Estimated by a model fitted to DFT

At the ML-estimated r2SCAN+rVV10 level, P63/mmc WB2(0001) on Pm-3m CoGa(111) shows an interfacial work of separation of 5.03 J m-2.
According to ML-estimated r2SCAN+rVV10, the C2221 Y3TaO7(010)/Fd-3m magnesium scandium sulfide (100) interface has an interfacial work of separation of 1.71 J m-2.